| Formula | Space group | Functional | Bulk modulus K [GPa] |
|---|---|---|---|
| AgZnCr4Se8 | F-43m | ML-r²SCAN | 74 |
| tetragonal Sc2Lu19Si9O9 | P4/mmm, #123 | ML-r²SCAN | 109 |
| rhombohedral V2Fe4SrO12 | R-3, #148 | ML-r2SCAN+U | 109 |
| tetragonal Cu3CoMn5Ba3Si6 | I-4, #82 | ML-r²SCAN | 66 |
| monoclinic ordered In0.5Ga2.5N2 | P2_1/m, #11 | ML-r²SCAN | 110 |
| tetragonal AuAg3Sc2 | P4mm, #99 | ML-r²SCAN | 107 |
| V3Cr3Si2 | R3m | ML-r²SCAN | 230 |
| tetragonal ZnPt6Zr | I4/mcm, #140 | ML-r²SCAN | 234 |
| cubic Tm2Y4LiSb4Se | F-43m, #216 | ML-r²SCAN | 65 |
| cubic MoRhK2O6 | Fm-3m, #225 | ML-r²SCAN | 189 |
| triclinic TiK4O4 | P-1, #2 | ML-r²SCAN | 37.9 |
| orthorhombic MgMn2YC | Cmcm, #63 | ML-r²SCAN | 75 |
| trigonal Pd2Li3Ge4 | P-3m1, #164 | ML-r²SCAN | 80 |
| tetragonal Pb2Ti9Si2Se6 | I-4m2, #119 | ML-r²SCAN | 83 |
| monoclinic TcBaO4I | C2/m, #12 | ML-r2SCAN+rVV10 | 25.8 |
| orthorhombic MnAs3O9 | C222_1, #20 | ML-r2SCAN+U | 48.8 |
| tetragonal Ga2MoCoTh | P4/nmm, #129 | ML-r²SCAN | 128 |
| rhombohedral Rh3Ba8Se | R-3m, #166 | ML-r2SCAN+rVV10 | 13.4 |
| CsAgF5 | P3121 | ML-r²SCAN | 20.3 |
| tetragonal Au10InZnMn6Sr4 | P4mm, #99 | ML-r²SCAN | 72 |
| Sr8Nb3W2 | P-1 | ML-r²SCAN | 24.3 |
| monoclinic ordered CuIn0.5Al0.5TeSe | C2, #5 | ML-r2SCAN+rVV10 | 62 |
| trigonal PtCu9Zn3Ca | P-3m1, #164 | ML-r²SCAN | 118 |
| tetragonal Sr5Ba2Si3Sb5 | I-42m, #121 | ML-r²SCAN | 36.0 |
| monoclinic Al2ZnNaN3 | C2/m, #12 | ML-r²SCAN | 130 |
| tetragonal Al2ZnMn | P4/mmm, #123 | ML-r²SCAN | 99 |
| rhombohedral Bi8Se9 | R-3m, #166 | ML-r2SCAN+rVV10 | 36.3 |
| orthorhombic TiHgAg2S2O2 | Pca2_1, #29 | ML-r2SCAN+rVV10 | 58 |
| monoclinic Pd2Tl2O7 | C2/m, #12 | ML-r²SCAN | 109 |
| rhombohedral ZnHfCu2 | R-3, #148 | ML-r²SCAN | 141 |
| tetragonal GaZn4Ca2Si3 | P-4m2, #115 | ML-r²SCAN | 74 |
| tetragonal Nb5C4N | I4/m, #87 | ML-GGA-PBEsol | 318 |